These calculated values have been blurred a little, so none is exact

compound & space group & system & method & remark & result \\
\hline
ZnSe & F-43m & B interstitial in charge state +1, zinc-blende & approximate r2SCAN & - & hopping barrier for long-range diffusion (in all three dimensions) 0.39 eV \\
ZnTe & - & interstitially diffusing O with charge -2, zinc-blende & approximate r2SCAN & - & hopping barrier for long-range diffusion (in all three dimensions) 2.21 eV \\
Ti & P63/mmc & Ga_Ti + V_Ti complex, hcp & approximate r2SCAN & - & rate-limiting migration barrier (within the (0 0 1) plane) 0.89 eV \\
TiO2 & P42/mnm & interstitial F atoms, q = +1, rutile & approximate HSE06 & At the highest saddle the closed shell isn't the lowest electronic state & migration barrier (along [1 -1 0]) 2.8 eV \\
GaP & F-43m & Si_i in the 0 charge state, zinc-blende & approximate HSE06 & - & migration enthalpy (in all three dimensions) 0.49 eV \\
WS2 & P63/mmc & Co migration by the interstitial mechanism, bulk 2H, charge +1, unpaired electrons: 2 & approximate r2SCAN & - & migration energy (within the (0 0 1) plane) 0.65 eV \\